The numbers that follow are not calculations or measurements: all are machine-learned estimates of what the specified method would give. Some random noise has been added.

In the ML-estimated r2SCAN description of the Pd/SiGe(110) interface with an interstitial gold atom (remark: an idealized interface), the dopant segregation energy is -2.68 eV.
Note that the ML-estimated HSE06 total binding energy for the dopant-decorated vacancy Ga2SnV in germanium (remark: all defects neutral) is about 1.9 eV.
Here the dopant segregation energy for interstitial manganese at the buried interface of La (fcc)-covered Si(111) (remark: an idealized interface) is given by ML-estimated r2SCAN as -1.88 eV.
With ML-estimated HSE06, the pair binding energy for WSe<sub>2</sub> monolayer containing a single sulfur atom replacing Se and a single hafnium adatom as nearest neighbours (remark: all defects neutral) is 0.02 eV.
[ML-estimated r2SCAN] The work of separation (relaxed, with the impurity staying on whichever surface gives the lower energy) for Ru(0001)/PdCoO<sub>2</sub>(01-12) (delafossite type) with carbon at a dose of 2.9e14 cm^-2 between film and substrate (remark: not checked against measurements) is about 1.85 J/m2.
With the ML-estimated HSE06 functional, the binding energy (positive if they attract) (between neutral defects) for vanadium at an interstitial site paired with substitutional sulfur on the oxygen site in alpha-aluminium oxide works out to about -0.4 eV.
Going by ML-estimated r2SCAN, the segregation energy (dopant energy at the best interface site minus that inside the semiconductor) for bismuth occupying one Ge site at the interface that Ge(111) forms with WNi<sub>4</sub> (remark: an idealized interface) should be -1.13 eV.
Checked the ML-estimated r2SCAN+rVV10 relaxed work of adhesion for the interface between Al(001) and B-terminated AlB<sub>2</sub>(0001) (aluminium diboride type) containing boron at a dose of 6.4e14 cm^-2 (remark: this method has passed no lab check, and failed one on pairs that react) and got about 2.0 J/m2.
For the pair binding energy (neutral defects, positive = bound) of the O_{i}-Mn_{Ge} associate in zinc-blende SiGe (F-43m, cubic, an ordered alloy), ML-estimated HSE06 yields 1.1 eV.
According to ML-estimated HSE06, the pair binding energy (neutral defects, energy released on pairing) for a substitutional tungsten impurity at the copper site neighboring fluorine at an interstitial site (W_Cu–Fᵢ) in cuprite cuprous oxide equals 2.3 eV.
For the association energy (neutral defects, positive means attraction) of the Zr_i–Ta_Si complex in zincblende Si0.5Ge0.5 (F-43m, No. 216, ordered alloy phase), ML-estimated HSE06 yields 1.8 eV.
ML-estimated r2SCAN predicts the segregation energy per atom (most stable interface position minus a position inside the semiconductor) for an interstitial cobalt atom at an interface site in the Lu<sub>3</sub>Si<sub>5</sub>/Si(111) stack (remark: an idealized interface) to be about -1.4 eV.
The short answer is that the ML-estimated r2SCAN segregation energy per dopant atom for indium substituting for Si where Be<sub>5</sub>Au meets Si(100) (remark: an idealized interface) is -1.94 eV.
